Estimates, from a fitted model

For each compound: ML-estimated lattice parameter a [Angstrom]; ML-estimated volume per atom [Å³]
AsHg3S4F (space group P63mc): 7.92, 22.1
Rb$_{3}$MoClO$_{4}$ (space group P4/nmm): 7.61, 22.7
Ca3Ba2(FO2)2 (space group I4/mmm): 4.160, 16.92
Pt$_{0.25}$Ir$_{0.75}$O$_{2}$ (space group P4$_{2}$/mnm): 4.525, 10.78
KCe$_{0.98}$Nd$_{0.02}$S$_{2}$ (space group R-3m): 4.341, 28.3
La$_{2}$Si$_{4.97}$Ge$_{0.03}$Ru$_{3}$ (space group P4/mnc): 10.00, 17.40
Sr$_{3}$Si$_{13}$Rh$_{4}$ (space group Pm-3n): 8.06, 17.26
TiBi$_{6}$Br$_{8}$ (space group Fm-3m): 9.47, 33.6
Al0.5Ge0.5Ni (space group Pm-3m): 5.178, 11.97
CeSiAu (space group I41md): 4.374, 22.2
YFe (space group Pm-3m): 3.475, 20.4
Al$_{2}$ZnPt$_{4}$C$_{4}$ (space group P6$_{2}$22): 4.347, 12.50
SrSb2Te4 (space group I4/mcm): 6.58, 33.4
CaCdSb$_{2}$ (space group P4/nmm): 4.653, 27.7
CeSn$_{2}$ (space group P6$_{3}$/mmc): 4.686, 27.6
Li$_{2}$Eu$_{1.3775}$La$_{0.0725}$Ta$_{3}$O$_{10}$ (space group I4/mmm): 4.035, 12.24